Machine-learning estimates, not calculations

Calculations on the +1 state of Lu on Si moving with a neighbouring V_Si in SiC (space group P63mc) (4H) with estimated r2SCAN yield a migration barrier of 5.86 eV.
With ML-HSE06, we obtain for diffusing Ti interstitials with charge +3 in In0.5Ga0.5As, with In and Ga in alternate (001) planes (the real alloy is mostly random) a migration enthalpy of 1.29 eV.
With estimated HSE06, we obtain for a vacant Ge site as a nearest neighbour of one W atom in place of a host Ge atom in rutile GeO2 (remark: shallow levels aren't counted) a position of the 0/-1 level above the VBM of 1.1 eV.
With ML-predicted HSE06, we obtain for one As atom in place of a host N atom and O occupying one N site on neighbouring sites in h-BN (remark: shallow levels aren't counted) an energy of the +2/+1 transition above the valence band top of 0.25 eV.
Calculations on the nearest-neighbour configuration of Li at an interstitial site and the N_i defect in quartz (SiO2) (space group P3221) with ML-predicted HSE06 yield a binding energy at E_F = the valence band's top of -1.64 eV.
With ML-predicted HSE06, we obtain for Mn substituting for Al paired with one Mn atom in place of a host Al atom at nearest-neighbour distance in wurtzite AlN a neutral-state association energy of 0.52 eV.
With estimated HSE06, we obtain for Mg on Y's site next to a vacancy of O in bixbyite Y2O3 (remark: shallow levels aren't counted) a thermodynamic +1/0 level above the valence band of 3.7 eV.
Calculations on the B-on-La substitution with the P-on-O substitution as its nearest neighbour in hexagonal La2O3 (space group P-3m1) with ML-estimated HSE06 (remark: shallow levels aren't counted) yield a +7/+5 level below the conduction band minimum of 3.95 eV.